{"compound": "Sr2Zn(SeH)6", "space_group": "P21/c", "method": "ML-r2SCAN+rVV10", "modulus of elasticity in shear [GPa]": 12}
{"compound": "monoclinic Y2HgF8", "space_group": "#12", "system": "(110) surface plane", "method": "ML-r2SCAN+rVV10", "surface formation energy [J/m²]": 0.7}
{"compound": "K0.5Ag0.5Nb0.5Sb0.5O3/Pb0.5Sr0.5SnO3 heterojunction on PbSn0.75Ti0.25O3(001)", "method": "an ML model of a dielectric-dependent hybrid with spin–orbit coupling", "remark": "this method failed a lab check", "CBM of Sr0.5Pb0.5SnO3 relative to K0.5Ag0.5Nb0.5Sb0.5O3 [eV]": -0.4}
{"compound": "hexagonal Ni6Co2YLaB2", "space_group": "#191", "method": "ML-r²SCAN", "E_f [eV atom⁻¹]": -0.3}
{"compound": "ZnSb2O6(100) [P42/mnm]/AuBr(001) [P42/ncm] junction, coincidence cell 2", "method": "ML-r2SCAN+rVV10 with HSE06 band edges", "VBM of ZnSb2O6 relative to AuBr [eV]": -2.8}
{"compound": "trigonal FeMg3NaO7", "space_group": "#164", "method": "ML-r2SCAN, quasi-harmonic to first order", "mean linear thermal expansion coefficient at 300 K from r2SCAN [×10⁻⁶ K⁻¹]": 13}
{"compound": "Ru2B3 on ZnTe(110)", "method": "ML-r²SCAN", "interfacial energy [J/m²]": 1.3}
{"compound": "Ir(111)–single-layer MoSi2N4 interface", "method": "ML-r2SCAN+rVV10 with HSE06 band edges", "remark": "this method failed a lab check", "E_c − E_F at the interface [eV]": 1.2}
{"compound": "triclinic Pu3ZnRb2O12", "space_group": "#2", "system": "(01-1) surface plane, from the bulk band edges", "method": "ML-HSE", "IP [eV]": 6.9}
{"compound": "Nd10Th3Zr2Pt10", "space_group": "R-3", "method": "ML-r²SCAN", "K_0 [GPa]": 84}
{"compound": "Ti3Ge21N32", "space_group": "P-6", "method": "ML-HSE", "predicted bandgap energy [eV]": 3.0}
{"compound": "orthorhombic CdSiAsP", "space_group": "#24", "system": "substitutional C impurity at the As site", "method": "ML-HSE", "remark": "further charges may be stable", "(−/0) defect level above the top of the valence band [eV]": 0.0}
{"compound": "hexagonal Ru17Li3", "space_group": "#187", "method": "ML-r²SCAN", "modulus of elasticity in shear [GPa]": 112}
{"compound": "orthorhombic Nb3GaN6", "space_group": "#53", "method": "ML-r2SCAN and r2SCAN+rVV10", "optical dielectric constant": 11}
{"compound": "cubic AgIrLiSi", "space_group": "#216", "system": "(110) surface plane", "method": "ML-r2SCAN+rVV10", "workfunction [eV]": 4.2}
{"compound": "KCo7Ga8O16", "space_group": "P1", "method": "ML-DD-r2SCANH with spin-orbit coupling", "predicted bandgap energy [eV]": 2.1}
{"compound": "monoclinic BiBaBS4", "space_group": "#12", "system": "substitutional Mg impurity at the Bi site, in the growth regime where the defect forms most readily", "method": "ML-r2SCAN+rVV10 with HSE06 band edges", "remark": "further charges may be stable", "defect formation energy with E_F halfway between the VBM and CBM [eV]": 0.5}
{"compound": "Sb2CaWO6", "space_group": "Immm", "system": "Ca and W on each other's sites, charge: 0", "method": "ML-r2SCAN+U", "antisite pair formation energy (nearby sites) [eV]": 1.7}
{"compound": "triclinic InTaS4", "space_group": "#1", "method": "ML-r²SCAN", "static dielectric constant": 21}
{"compound": "monoclinic VTa3Ca4O14", "space_group": "#10", "method": "ML-r²SCAN", "high-frequency dielectric constant ε_∞ (r2SCAN)": 5.2}
{"compound": "monoclinic InMgGeAs3", "space_group": "#8", "system": "substitutional Sb impurity at the Ge site", "method": "ML-HSE", "remark": "further charges may be stable", "(0/+) defect level above the top of the valence band [eV]": 0.6}
{"compound": "Sb(0001)–single-layer GeSe interface", "method": "ML-r2SCAN+rVV10", "unrelaxed work of separation W_sep [J/m²]": 0.4}
{"compound": "film of V3Sb on ZnS(001)", "method": "ML-r2SCAN with HSE06 band edges", "remark": "this method failed a lab check", "E_c − E_F at the interface [eV]": 1.2}
{"compound": "tetragonal ZnHfSc", "space_group": "#107", "method": "ML-r²SCAN", "modulus of elasticity in shear [GPa]": 51}
{"compound": "AuSn(10-11) [P63/mmc]/BaMg2Sb2(0001) [P-3m1] interface", "method": "ML-r2SCAN+rVV10", "remark": "this method failed a lab check", "separation work [J/m²]": 1.2}
{"compound": "amorphous Zr91Hf9 oxynitride with 16% N", "method": "ML-r2SCAN+rVV10", "remark": "a learned potential made the glass", "ρ [g cm⁻³]": 5.9}
{"compound": "β-In0.5Al1.5O3/β-In0.25Al0.75GaO3 heterojunction on β-Ga2O3(−201)", "method": "an ML model of a dielectric-dependent hybrid with spin–orbit coupling", "remark": "this method failed a lab check", "CBM of β-Al0.75In0.25GaO3 relative to β-Al1.5In0.5O3 [eV]": -0.5}
{"compound": "La3Zr7Au2", "space_group": "R-3m", "method": "ML-r²SCAN", "plasma energy [eV]": 2.8}
{"compound": "amorphous Sb83Ta13Y4 oxynitride with 35% N", "method": "ML-r²SCAN", "remark": "a learned potential made the glass", "predicted band gap E_g including band-tail states [eV]": 2.0}
{"compound": "Tl(0001)/VB(101)", "method": "ML-r2SCAN+rVV10", "remark": "this method failed a lab check", "ideal work of separation (W_sep) [J/m²]": 1.7}
{"compound": "a-Hf-Al-O-N (cation ratio Hf:Al = 74:26, N/(N+O) = 0.05)", "method": "ML-r2SCAN+rVV10", "remark": "a learned potential made the glass", "ρ [g cm⁻³]": 8.3}
{"compound": "VAsO4", "space_group": "Pnma", "system": "at 300 K", "method": "ML-r2SCAN+U", "κ_L (isotopically pure) [W/(m·K)]": 8}